Estimates, from a fitted model

Inset: ScH2ClO2; ML-estimated fundamental band gap = 6.19 electronvolts.